Crystal & Symmetry & Method & Result \\
\hline
Rh3 Sn1 Zn2 & P$\bar{3}$m1, No. 164 & ML-r²SCAN & resistivity times mean free path 19 ×10⁻¹⁶ Ω m² \\
Ti2NbGa4Si3 & P-4m2 & ML-r²SCAN & interband ε2 (2 eV) 23 \\
Ca2 Ga4 Pd3 Zn1 & P$\bar{4}$m2, No. 115 & ML-r²SCAN & interband ε2 (1 eV) 35 \\
Cs2 Mo1 O6 Pt1 & P$\bar{3}$1c, No. 163 & ML-r²SCAN & distance to the next valence band 0.00 eV \\